Machine-learning estimates, not calculations

formula & theory & remark & result \\
\hline
Ni (111) on CaWO4 (001) & ML-estimated r²SCAN+rVV10 & this method failed a lab check: a work of adhesion's change between two substrates & separation work 0.92 J m-2 \\
orthorhombic SrSn (010)/cubic Rb2Se (110) stack & ML-estimated r²SCAN+rVV10 & this method failed a lab check: work of separation & ideal work of separation (W_sep) 0.44 J m-2 \\
cubic Co2MnSi (111)/face-centered cubic Pt (111) stack & ML-estimated r²SCAN+rVV10 & - & ideal work of separation (W_sep) 4.77 J m-2 \\
yellow TlI (010)/orthorhombic Ca2Sn (100) stack & ML-estimated r²SCAN+rVV10 & - & ideal work of separation (W_sep) 0.77 J m-2 \\
P63/mmc Mg(0001) on Pm-3m SrTl(100) & ML-estimated r²SCAN+rVV10 & - & ideal work of separation (W_sep) 1.45 J m-2 \\
hexagonal Hf (0001)/bcc Cs (110) stack & ML-estimated r²SCAN+rVV10 & - & ideal work of separation (W_sep) 0.84 J m-2 \\
Fd-3m ZrW2(111) on P-62m Pd2Si(11-21) & ML-estimated r²SCAN+rVV10 & - & ideal work of separation (W_sep) 4.4 J m-2 \\
cubic Ni3Ge (110)/orthorhombic Ca2SiO4 (100) stack & ML-estimated r²SCAN+rVV10 & this method failed a lab check: work of separation & ideal work of separation (W_sep) 1.58 J m-2 \\